Surrogate-model predictions

formula  space group  case  theory  remark  result
Si (elemental silicon)  -  complex of a substitutional vanadium dopant and a fluorine interstitial  ML-HSE  -  complex binding energy (positive means attraction) for EF at midgap 0.87 eV
polar orthorhombic HfO2  -  lanthanum atom occupying a hafnium site next to tungsten in place of one hafnium atom  ML-HSE06  shallow levels aren't counted  -1/-2 level relative to the VBM 4.91 eV
monoclinic ZrO2  -  single Ba atom replacing Zr with Cl occupying one O site as its nearest neighbour  ML-HSE06  -  binding energy evaluated at the host's own trapped hole's level 0.6 eV
wurtzite AlN  -  nearest-neighbor pair of lithium on the aluminum site and substitutional arsenic on the nitrogen sublattice  ML-estimated HSE06  -  E_B (neutral) 2.94 eV
sapphire (Al2O3)  -  tungsten in place of one aluminum atom next to an extra, interstitial hydrogen atom  ML-HSE06  shallow levels aren't counted  transition level below conduction band (+3/+2) 5.26 eV
4H-SiC  -  P occupying one C site in the first coordination shell of an interstitial Be atom  ML-predicted HSE06  -  binding energy (positive if they attract) (P_C(+1) + Be_i(+2) → P_C–Be_i(+3)) -0.86 eV
Hf0.5Zr0.5O2 in hafnia's polar orthorhombic form, with Hf and Zr in alternate (001) planes  -  Ga_Zr substitution paired with Zn substituting for Hf  surrogate HSE06  -  binding energy of the pair in charge state -5 -0.46 eV
wurtzite GaN  -  Cl_i interstitial beside a Mg_Ga substitution  ML-HSE06  shallow levels aren't counted  E(0/-1) − E_VBM 2.88 eV
zinc-blende AlAs  -  Zn_i(+2)  surrogate HSE06  -  activation energy for migration 0.53 eV
beta-Si3N4  P63/m  O substituting for N immediately neighbouring the Na interstitial  ML-HSE06  -  pair binding energy at total charge +2 -0.89 eV
low quartz (SiO2)  -  Sn at a site normally held by Si directly beside a vacancy left by a missing Si atom  ML-predicted HSE06  shallow levels aren't counted  transition level below conduction band (+1/0) 6.76 eV
SiGe, ordered as zinc blende (the real alloy is random)  -  one Ag atom in place of a host Ge atom paired with one Pt atom in place of a host Si atom at nearest-neighbour distance  surrogate HSE06  shallow levels aren't counted  E(-1/-2) − E_VBM 0.86 eV